Compound; Space group; Method; Average electron effective mass [m_e]
K2LiVTe4; No. 19; ML-r²SCAN; 2.16
NaFeI3; No. 62; ML-r2SCAN+U+rVV10; 7.2
C8H14Br2N2O2; No. 14; ML-r2SCAN+rVV10; 5.4
Pb2WTiO6; No. 160; ML-r²SCAN; 1.07
CaSiF6; Fm-3m; ML-r²SCAN; 0.62
Sr2CaF6; No. 71; ML-r2SCAN+rVV10; 0.57
NaScP2Se7; P21; ML-r2SCAN+rVV10; 1.17
Mo5H6AgP3O3; P1; ML-r2SCAN+rVV10; 1.54
N15H12S4; P21; ML-r2SCAN+rVV10; 13.5
CrTi(PS4)3; No. 1; ML-r2SCAN+U; 5.5
Lu4Zr3O12; No. 2; ML-r²SCAN; 3.1
BiRhO3; No. 161; ML-r²SCAN; 1.08
Sr(IO4)2·6H2O; P-3; ML-r2SCAN+rVV10; 0.80
K2MgUSe4; No. 10; ML-r2SCAN+rVV10; 4.5
Au2Al2SeTe3; C2; ML-r2SCAN, without spin-orbit coupling, over all directions; 0.195
NaCSO3Cl3·H2O; P21/c; ML-r2SCAN+rVV10; 7.1
MgNbO3F; No. 12; ML-r²SCAN; 3.2
Li3Ce3BN8; C2/m; ML-r²SCAN; 15.4
Fe6H10FNO4; No. 2; ML-r2SCAN+rVV10; 5.0
C22H22CoN8O6S2; P-1; ML-r2SCAN+rVV10; 10.7
CH5BN2S; Pnma; ML-r2SCAN+rVV10; 1.69
C7H6Si2O; No. 11; ML-r2SCAN+rVV10; 3.1
BaAs3; No. 113; ML-r2SCAN, without spin-orbit coupling, over all directions; 0.50
Ba6PtO5; C2/m; ML-r2SCAN+U; 0.92
RbAgCl2; No. 2; ML-r2SCAN+rVV10; 0.47
CsRb2LaCl6; No. 146; ML-r2SCAN+rVV10; 35
CsSc7Tl8Fe8Br48; No. 15; ML-r2SCAN+rVV10; 17.2
BaZnPPbO4F3; No. 14; ML-r²SCAN; 1.44
Mn2Al7GaGe14Sb8; P-1; ML-r2SCAN+rVV10; 0.75
Ba2ScO3Cl; No. 129; ML-r²SCAN; 0.72
C13H13N3O5; No. 2; ML-r2SCAN+rVV10; 8.3
IrS2; No. 62; ML-r²SCAN; 1.28